ML estimates for materials that may not exist (not simulated directly).

- Sr$_{2}$BeGaAs$_{2}$P in P$\bar{1}$: ML-r²SCAN estimated electronic band gap 0.96 eV
- Zr4AlPb2N2 in P63/mmc: ML-r²SCAN unscreened plasma frequency 4.41 eV
- Sr$_{2}$ZnF$_{6}$ (strontium zinc fluoride) in Cmce: ML-r²SCAN modulus of rigidity 31.2 GPa
- ordered CaSn$_{0.5}$Ge$_{0.5}$ in P2$_{1}$/m: ML-r²SCAN estimated electronic band gap 0.00 eV